Within ML-HSE06+SOC, InP0.625Sb0.375/Hg0.6875Zn0.3125S0.0625Se0.5625Te0.375 on InP0.5Sb0.5(001) (remark: this method failed a lab check) is found to have an electron barrier from the first layer into the second of -0.47 eV. Within ML-HSE06+SOC, Ge0.90625Sn0.09375/In0.5Ga0.5As0.75P0.25 on InP(110) (remark: this method failed a lab check) is found to have an electron barrier from the first layer into the second of 0.13 eV. the In0.3125Ga0.6875As0.25Sb0.75–Ga0.5Al0.5As heterointerface, coherently strained to (001)-oriented GaSb was studied in ML-HSE06+SOC (remark: this method failed a lab check), where its electron barrier from the first layer into the second equals 0.11 eV. the MgS0.5625Se0.3125Te0.125–In0.3125Al0.375Ga0.3125As heterointerface, coherently strained to (001)-oriented In0.25Ga0.75As was studied in ML-HSE06+SOC (remark: this method failed a lab check), where its electron barrier from the first layer into the second equals -0.48 eV. the Ga0.6875In0.3125P–AlP heterointerface, coherently strained to (001)-oriented InP was studied in ML-HSE06+SOC (remark: this method failed a lab check), where its electron barrier from the first layer into the second equals -0.26 eV. Within ML-HSE06+SOC, the Mg0.75Zn0.25Se–Cd0.9375Mg0.0625S0.3125Se0.5625Te0.125 heterointerface, coherently strained to (001)-oriented Zn0.125Cd0.875Se (remark: this method failed a lab check) is found to have an electron barrier from the first layer into the second of -0.94 eV. Zn0.3125Mg0.6875S0.9375Te0.0625/In0.125Al0.875P on GaP(001) was studied in ML-HSE06+SOC (remark: this method failed a lab check), where its electron barrier from the first layer into the second equals -0.38 eV. the InAs–Al0.625In0.375Sb heterointerface, coherently strained to (110)-oriented GaSb was studied in ML-HSE06+SOC (remark: this method failed a lab check), where its electron barrier from the first layer into the second equals 1.35 eV. Within ML-HSE06+SOC, GaP/In0.6875Ga0.3125P on GaAs(001) (remark: this method failed a lab check) is found to have an electron barrier from the first layer into the second of -0.05 eV. the InP0.25As0.75–GaSb0.5As0.5 heterointerface, coherently strained to (001)-oriented InP was studied in ML-HSE06+SOC (remark: this method failed a lab check), where its electron barrier from the first layer into the second equals 0.52 eV. Within ML-HSE06+SOC, the Ga0.5Al0.5Sb–In0.6875Ga0.3125As0.5625P0.4375 heterointerface, coherently strained to (001)-oriented InP (remark: this method failed a lab check) is found to have an electron barrier from the first layer into the second of -0.77 eV. Within ML-HSE06+SOC, the Al0.0625Ga0.9375As0.3125P0.6875–AlAs heterointerface, coherently strained to (001)-oriented GaAs (remark: this method failed a lab check) is found to have an electron barrier from the first layer into the second of -0.08 eV. Within ML-HSE06+SOC, the Ga0.3125In0.6875As–AlSb0.875P0.125 heterointerface, coherently strained to (001)-oriented AlAs0.4375Sb0.5625 (remark: this method failed a lab check) is found to have an electron barrier from the first layer into the second of 1.07 eV. In0.5625Al0.4375P/Al0.125Ga0.875As on InP(001) was studied in ML-HSE06+SOC (remark: this method failed a lab check), where its electron barrier from the first layer into the second equals -0.37 eV. Within ML-HSE06+SOC, In0.4375Ga0.5625As0.5P0.5/In0.3125Ga0.6875As on GaSb(001) (remark: this method failed a lab check) is found to have an electron barrier from the first layer into the second of -0.22 eV. the Ge0.96875Si0.03125–Si0.5Ge0.40625Sn0.09375 heterointerface, coherently strained to (001)-oriented Si0.25Ge0.75 was studied in ML-HSE06+SOC (remark: this method failed a lab check), where its electron barrier from the first layer into the second equals -0.18 eV. GaAs/Zn0.1875Cd0.3125Mg0.5S on GaP0.5625Sb0.4375(001) was studied in ML-HSE06+SOC (remark: this method failed a lab check), where its electron barrier from the first layer into the second equals 0.19 eV. In0.75Ga0.25As0.8125Sb0.1875/AlAs0.5Sb0.5 on InAs(001) was studied in ML-HSE06+SOC (remark: this method failed a lab check), where its electron barrier from the first layer into the second equals 0.99 eV. Within ML-HSE06+SOC, the Ga0.1875In0.8125As–Al0.0625Ga0.9375As0.5N0.5 heterointerface, coherently strained to (001)-oriented InP (remark: this method failed a lab check) is found to have an electron barrier from the first layer into the second of 0.51 eV. the Al0.6875Ga0.3125As0.5P0.5–Hg0.4375Zn0.25Mg0.3125S0.5Se0.5 heterointerface, coherently strained to (001)-oriented InP was studied in ML-HSE06+SOC (remark: this method failed a lab check), where its electron barrier from the first layer into the second equals -0.63 eV. Within ML-HSE06+SOC, In0.5Ga0.5P/GaSb on InAs(001) (remark: this method failed a lab check) is found to have an electron barrier from the first layer into the second of 0.48 eV. the Zn0.5Hg0.5S–Al0.6875In0.3125P heterointerface, coherently strained to (001)-oriented InP was studied in ML-HSE06+SOC (remark: this method failed a lab check), where its electron barrier from the first layer into the second equals 0.74 eV. Within ML-HSE06+SOC, In0.4375Al0.125Ga0.4375As/In0.5625Al0.1875Ga0.25As on GaSb(110) (remark: this method failed a lab check) is found to have an electron barrier from the first layer into the second of 0.07 eV. Within ML-HSE06+SOC, Cd0.4375Mg0.5625S0.8125Te0.1875/In0.5625Al0.4375P on InP(001) (remark: this method failed a lab check) is found to have an electron barrier from the first layer into the second of 0.18 eV.